Surrogate-model predictions

surrogate r2SCAN+rVV10 gives hexagonal La (0001)/cubic ZrRu (100) a W_sep of 4.09 J m⁻². surrogate r2SCAN+rVV10 predicts that cubic LuRh2 (110)/fluorite-type DyH2 (110) has a W_sep of 2.74 J m⁻². surrogate r2SCAN+rVV10 predicts that Fm-3m Cu(100) on R-3m TlSbTe2(11-20) (remark: this method failed a lab check: work of separation) has a W_sep of 1.34 J m⁻². surrogate r2SCAN+rVV10 predicts that cubic YZn (110)/cubic Laves phase YNi2 (111) has a W_sep of 2.65 J m⁻².